# Values estimated by a neural network

monoclinic Ba<sub>3</sub>YGeIrO<sub>8</sub> [Cm] / ML-hybrid DFT (HSE06) / estimated bandgap: 3.25 eV
monoclinic SnZrK<sub>2</sub>Se<sub>4</sub> [P2/m] / ML-hybrid DFT (HSE06) / estimated bandgap: 0.31 eV
triclinic ZnCd<sub>7</sub>Mg<sub>8</sub>Te<sub>4</sub>Se<sub>12</sub> [P1] / ML-HSEsol / estimated bandgap: 2.31 eV
tetragonal Bi<sub>2</sub>Ho<sub>2</sub>SrO<sub>7</sub> [P4<sub>2</sub>/mnm] / ML-hybrid DFT (HSE06) (remark: 4f levels left out) / estimated bandgap: 3.01 eV
Pd2SrTe3 [P-3m1] / ML-hybrid DFT (HSE06) / estimated bandgap: 0.00 eV
triclinic LiCa<sub>7</sub>O<sub>16</sub> [P1] / ML-DD-r2SCANH with spin-orbit coupling / estimated bandgap: 4.36 eV
triclinic InVAlPO<sub>6</sub> [P-1] / ML-hybrid DFT (HSE06) / estimated bandgap: 2.66 eV
W2MoN5 [P3] / ML-hybrid DFT (HSE06) / estimated bandgap: 0.00 eV
cubic Y<sub>3</sub>Sb<sub>5</sub>Te<sub>12</sub> [I2<sub>1</sub>3] / ML-hybrid DFT (HSE06) / estimated bandgap: 1.18 eV
trigonal AlZnON [P3m1] / ML-evGW0 / estimated bandgap: 4.47 eV
trigonal TcPbKO<sub>6</sub> [P312] / ML-hybrid DFT (HSE06) / estimated bandgap: 2.40 eV
monoclinic USrBa<sub>2</sub>O<sub>6</sub> [P2<sub>1</sub>/c] / ML-hybrid DFT (HSE06) / estimated bandgap: 4.17 eV
Li7Te3As3S12O8 [P21/m] / ML-G0W0 with spin-orbit coupling / estimated bandgap: 3.17 eV
Al2BiAs [P-4m2] / ML-hybrid DFT (HSE06) / estimated bandgap: 0.71 eV
trigonal OsCrKO<sub>6</sub> [P312] / ML-DD-r2SCANH with spin-orbit coupling / estimated bandgap: 1.72 eV
TlPaS3 [R-3] / ML-hybrid DFT (HSE06) / estimated bandgap: 2.13 eV
tetragonal NiTlGe<sub>2</sub>O<sub>8</sub> [P4/m] / ML-hybrid DFT (HSE06) / estimated bandgap: 1.91 eV
tetragonal Nb<sub>2</sub>SrNa<sub>2</sub>H<sub>4</sub>O<sub>9</sub> [I4/mmm] / ML-hybrid DFT (HSE06) / estimated bandgap: 3.99 eV
orthorhombic Ag<sub>2</sub>BaGeS<sub>4</sub> [I222] / ML-DD-RSH-CAM with spin-orbit coupling / estimated bandgap: 2.09 eV
monoclinic ThGaBaN<sub>3</sub> [C2/c] / ML-hybrid DFT (HSE06) / estimated bandgap: 2.86 eV
triclinic CeBrCl<sub>3</sub> [P-1] / ML-hybrid DFT (HSE06) / estimated bandgap: 2.20 eV
Na2CuScF7 [Pnma] / ML-hybrid DFT (HSE06) / estimated bandgap: 4.85 eV
orthorhombic SnLa<sub>4</sub>Te<sub>3</sub> [Amm2] / ML-hybrid DFT (HSE06) / estimated bandgap: 0.00 eV
monoclinic Ag<sub>2</sub>In<sub>4</sub>Se<sub>5</sub>S<sub>2</sub> [C2] / ML-G0W0 with spin-orbit coupling / estimated bandgap: 1.38 eV
monoclinic PdMoVCa<sub>2</sub>NaF<sub>13</sub> [C2/c] / ML-hybrid DFT (HSE06) / estimated bandgap: 2.39 eV
tetragonal Ru<sub>9</sub>InZn<sub>3</sub>Zr<sub>32</sub>Mg<sub>3</sub> [P422] / ML-hybrid DFT (HSE06) / estimated bandgap: 0.00 eV
Mg7Al8GeSe12S8 [P3m1] / ML-HSE06+D3 / estimated bandgap: 1.56 eV
CsKTlSb [Imm2] / ML-hybrid DFT (HSE06) / estimated bandgap: 0.76 eV
K4SrYBiCl12 [P1] / ML-hybrid DFT (HSE06) / estimated bandgap: 5.41 eV
rhombohedral Be<sub>49</sub>C<sub>17</sub>N<sub>10</sub> [R3m] / ML-hybrid DFT (HSE06) / estimated bandgap: 1.88 eV
monoclinic Cs<sub>3</sub>SIBr<sub>8</sub> [Cm] / ML-hybrid DFT (HSE06) / estimated bandgap: 1.99 eV
BaSrY4Si6O20 [P-1] / ML-GW (G₀W₀@r2SCAN) / estimated bandgap: 7.95 eV